Surrogate-model predictions

## P6/mmm NbB2(10-11) on I4/mmm ZrH2(101)
surrogate r2SCAN+rVV10 results
ideal work of separation: 2.79 J/m²

## P4/mmm MnIr(110) on Pbcn W2C(101)
surrogate r2SCAN+rVV10 results
ideal work of separation: 4.49 J/m²

## CsPbBr3(010) (Pnma)/Bi2O2Se(103) (I4/mmm) stack
surrogate r2SCAN+rVV10 results
ideal work of separation: 0.52 J/m²

## TaN(10-10) (P-62m)/WSe2(0001) (P63/mmc) stack
surrogate r2SCAN+rVV10 results
remark: this method failed a lab check: work of separation
ideal work of separation: 1.23 J/m²

## K(100) (Im-3m)/RuAl(110) (Pm-3m) stack
surrogate r2SCAN+rVV10 results
ideal work of separation: 1.21 J/m²

## AuZn(100) (Pm-3m)/WTe2(001) (Pmn21) stack
surrogate r2SCAN+rVV10 results
ideal work of separation: 0.88 J/m²

## MoSi2(110) (I4/mmm)/ThO2(111) (Fm-3m) stack
surrogate r2SCAN+rVV10 results
remark: this method failed a lab check: work of separation
ideal work of separation: 1.05 J/m²

## Al2O3(0001) (R-3c)/KHoS2(0001) (R-3m) stack
surrogate r2SCAN+rVV10 results
ideal work of separation: 0.79 J/m²

## Fd-3m YPt2(110) on P42/n Hf3Ge(100)
surrogate r2SCAN+rVV10 results
ideal work of separation: 4.24 J/m²

## AuSn(0001) (P63/mmc)/BiI3(0001) (R-3) stack
surrogate r2SCAN+rVV10 results
remark: this method failed a lab check: work of separation
ideal work of separation: 0.37 J/m²

## Fm-3m Au(111) on Fm-3m Cu(110)
surrogate r2SCAN+rVV10 results
ideal work of separation: 2.94 J/m²

## Pd13Te3(111) (Fd-3m)/SrMg2As2(0001) (P-3m1) stack
surrogate r2SCAN+rVV10 results
remark: this method failed a lab check: work of separation
ideal work of separation: 2.27 J/m²

## Lu(0001) (P63/mmc)/Ni2Si(001) (Pnma) stack
surrogate r2SCAN+rVV10 results
ideal work of separation: 4.11 J/m²

## Ca2SiO4(100) (Pnma)/SrY2O4(001) (Pnma) stack
surrogate r2SCAN+rVV10 results
ideal work of separation: 1.24 J/m²

## Fe(110) (Im-3m)/PtSb(10-10) (P63/mmc) stack
surrogate r2SCAN+rVV10 results
ideal work of separation: 2.53 J/m²

## HgPo(110) (Fm-3m)/Mn5Ge3(10-10) (P63/mcm) stack
surrogate r2SCAN+rVV10 results
ideal work of separation: 1.49 J/m²